amorphous Ge0.1Si0.13As0.63Se0.14 was studied in ML-r2SCAN+D3 (remark: a learned potential made the glass), where its predicted band gap E_g excluding band-tail states equals 1.4 eV.
Within ML-HSE06, amorphous Si0.78Ti0.22O2 (remark: a learned potential made the glass) is found to have a predicted energy gap including band tails of 5.1 eV.
Within ML-HSE06, amorphous SiAlTiOxNy (Si:Al:Ti = 60:34:6, O:N = 90:10) (remark: a learned potential made the glass) is found to have a predicted energy gap including band tails of 3.9 eV.
Within ML-HSE06, amorphous TaSiYOxNy (Ta:Si:Y = 47:32:21, O:N = 74:26) (remark: a learned potential made the glass) is found to have a predicted energy gap including band tails of 3.7 eV.
Within ML-r2SCAN+D3, amorphous Si24S76 (remark: a learned potential made the glass) is found to have a predicted band gap E_g excluding band-tail states of 3.0 eV.
Within ML-r2SCAN, amorphous GeTaOxNy (Ge:Ta = 82:18, O:N = 65:35) (remark: a learned potential made the glass) is found to have a predicted energy gap including band tails of 2.5 eV.
amorphous SiTiTaOxNy (Si:Ti:Ta = 73:15:12, O:N = 88:12) was studied in ML-HSE06 (remark: a learned potential made the glass), where its predicted energy gap including band tails equals 3.6 eV.
Within ML-r2SCAN+D3, amorphous Si0.25Sb0.4Se0.35 (remark: a learned potential made the glass) is found to have a predicted band gap E_g excluding band-tail states of 1.3 eV.
amorphous Si49Y30Al21 oxide was studied in ML-HSE06 (remark: a learned potential made the glass), where its predicted energy gap including band tails equals 5.7 eV.
Within ML-HSE06, amorphous Al60Si40 oxynitride with 26% N (remark: a learned potential made the glass) is found to have a predicted energy gap including band tails of 4.4 eV.
amorphous Al48Si37Sc15 oxide was studied in ML-HSE06 (remark: a learned potential made the glass), where its predicted energy gap including band tails equals 5.6 eV.
Within ML-r2SCAN+D3, amorphous Ge0.55Sb0.15Se0.3 (remark: a learned potential made the glass) is found to have a predicted band gap E_g excluding band-tail states of 1.2 eV.
Within ML-r2SCAN, amorphous Ge0.46Al0.44Y0.1O1.73 (remark: a learned potential made the glass) is found to have a predicted energy gap including band tails of 3.8 eV.
Within ML-r2SCAN+D3, amorphous Ge0.15As0.11Te0.74 (remark: a learned potential made the glass) is found to have a predicted band gap E_g excluding band-tail states of 0.9 eV.
Within ML-HSE06, amorphous Ge0.23As0.39S0.38 (remark: a learned potential made the glass) is found to have a predicted band gap E_g excluding band-tail states of 2.1 eV.
Within ML-HSE06, amorphous SiAlOxNy (Si:Al = 65:35, O:N = 64:36) (remark: a learned potential made the glass) is found to have a predicted energy gap including band tails of 4.6 eV.
Within ML-r2SCAN, amorphous LaSiYOxNy (La:Si:Y = 52:41:7, O:N = 63:37) (remark: a learned potential made the glass) is found to have a predicted energy gap including band tails of 3.0 eV.
amorphous Ge0.04Si0.12As0.26Te0.15Se0.43 was studied in ML-HSE06 (remark: a learned potential made the glass), where its predicted band gap E_g excluding band-tail states equals 2.1 eV.
amorphous Ge0.23As0.09Te0.22Se0.46 was studied in ML-r2SCAN+D3 (remark: a learned potential made the glass), where its predicted band gap E_g excluding band-tail states equals 1.4 eV.
Within ML-r2SCAN+D3, amorphous Sb0.59Te0.41 (remark: a learned potential made the glass) is found to have a predicted band gap E_g excluding band-tail states of 0.9 eV.
Within ML-r2SCAN, amorphous Si0.66Y0.21Sc0.07Ta0.06O1.89 (remark: a learned potential made the glass) is found to have a predicted energy gap including band tails of 4.4 eV.
amorphous La0.93Al0.07O1.5 was studied in ML-r2SCAN (remark: a learned potential made the glass), where its predicted energy gap including band tails equals 3.7 eV.
Within ML-HSE06, amorphous SiSrOxNy (Si:Sr = 60:40, O:N = 73:27) (remark: a learned potential made the glass) is found to have a predicted energy gap including band tails of 4.2 eV.
amorphous SiAlOxNy (Si:Al = 94:6, O:N = 94:6) was studied in ML-r2SCAN (remark: a learned potential made the glass), where its predicted energy gap including band tails equals 4.5 eV.
Within ML-r2SCAN, amorphous SiAlYOxNy (Si:Al:Y = 49:44:7, O:N = 86:14) (remark: a learned potential made the glass) is found to have a predicted energy gap including band tails of 3.8 eV.
Within ML-HSE06, amorphous Ge41Si7Se29Te23 (remark: a learned potential made the glass) is found to have a predicted band gap E_g excluding band-tail states of 1.6 eV.
Within ML-r2SCAN+D3, amorphous Ge0.16As0.14Te0.7 (remark: a learned potential made the glass) is found to have a predicted band gap E_g excluding band-tail states of 1.0 eV.
amorphous Si0.49Te0.51 was studied in ML-r2SCAN+D3 (remark: a learned potential made the glass), where its predicted band gap E_g excluding band-tail states equals 1.3 eV.
amorphous SiLaOxNy (Si:La = 82:18, O:N = 62:38) was studied in ML-HSE06 (remark: a learned potential made the glass), where its predicted energy gap including band tails equals 4.4 eV.
amorphous Sb0.07Te0.28S0.65 was studied in ML-r2SCAN+D3 (remark: a learned potential made the glass), where its predicted band gap E_g excluding band-tail states equals 1.3 eV.
Within ML-HSE06, amorphous As0.26Te0.74 (remark: a learned potential made the glass) is found to have a predicted band gap E_g excluding band-tail states of 1.2 eV.
amorphous LaSiAlOxNy (La:Si:Al = 40:33:27, O:N = 80:20) was studied in ML-r2SCAN (remark: a learned potential made the glass), where its predicted energy gap including band tails equals 3.3 eV.